ML-r2SCAN on a learned potential's paths predicts that V_Y migration in Ni2YLa [Pmc21] (path: the easiest) has a migration barrier of 0.8 eV.